Estimates, from a fitted model

Table. ML-estimated band gap [electron volts].
ordered In1.5Ga0.5S3: 2.5
CoSb2NCl14: 2.4
GaAlSe3: 2.7
Rb2Te2SO10: 3.0
Zn2RuSe4: 0.9
HfOSe: 2.5
NaZn(SO4)F: 6.6
SmCu0.2Zn0.8SeF: 1.8
Sc4S3N4: 1.7
Cu0.12Ag0.88InTe2: 1.0
CeCr3S6 [No. 11]: 0.8
Tl2HgSiS4: 2.2
Zn3Te0.04N1.96: 1.3
NaNbTe2O7: 3.5
MoFO: 2.0
Ge0.2Te0.09Pb0.8Se0.91: 0.39
BiCl0.3I2.7: 1.8
AlP0.99Bi0.01: 2.3
Na1.9K0.1Zn2S3: 3.5
Na2IrF6 [R-3]: 2.1
MgZn3S3.9Se0.1 [No. 186]: 3.8
TlSmSe2: 1.5
KSbP2Se0.1S5.9: 2.7
Li0.95Na0.05GaO2: 5.5
EuLaW2Se9: 1.0
Sr2MgTe3As4: 1.1
Ba2HfZnS5: 2.5
PSClO3: 4.6
Cs4HgTe2.4W1.6HO0.5: 1.7
Sn0.88Mn0.12O2: 3.5
Br3CsGe0.62Sn0.38: 2.1
BaP0.95I0.05O3F: 6.6